ML estimates (not simulated directly).

With ML-r2SCAN+rVV10 with HSE06 band edges, we obtain for Pd(111) on a ZnF2(100) (rutile type) substrate a φBn of 1.93 eV. Calculations on RuAl(110) on SiC(10−10) (4H structure) with ML-r2SCAN+rVV10 with HSE06 band edges yield a φBn of 1.75 eV. With ML-r2SCAN+rVV10 with HSE06 band edges, we obtain for Mg(0001) on a PbF2(111) (fluorite type) substrate a φBn of 1.50 eV. Calculations on Ag(001) on a SiO2(0001) (quartz structure) substrate with ML-r2SCAN+rVV10 with HSE06 band edges yield a φBn of 1.93 eV. With ML-r2SCAN+rVV10 with HSE06 band edges, we obtain for Ir(111) on LaGaO3(010) (orthorhombic perovskite structure) a φBn of 3.05 eV. With ML-r2SCAN+rVV10 with HSE06 band edges, we obtain for Ni(111) on Nb2O5(100) (B-type pentoxide structure) a φBn of 0.52 eV. With ML-r2SCAN+rVV10 with HSE06 band edges, we obtain for W(110) on a KCl(001) (rock salt type) substrate a φBn of 2.47 eV. With ML-r2SCAN+rVV10 with HSE06 band edges, we obtain for Zn(0001) on Ti-ended PbTiO3(100) (tetragonal perovskite structure) a φBn of 0.76 eV. Calculations on Sn(100) on YF3(001) (β-YF3 structure) with ML-r2SCAN+rVV10 with HSE06 band edges yield a φBn of 4.36 eV. With ML-r2SCAN+rVV10 with HSE06 band edges, we obtain for Cu(111) on a Ti-terminated CaTiO3(010) (orthorhombic perovskite type) substrate a φBn of 0.42 eV. Calculations on Bi(0001) on a ZrO2(100) (polar orthorhombic hafnia structure) substrate with ML-r2SCAN+rVV10 with HSE06 band edges yield a φBn of 1.59 eV. With ML-r2SCAN+rVV10 with HSE06 band edges, we obtain for CuPd(110) on Bi2O3(−101) (bismite structure) a φBn of 1.74 eV.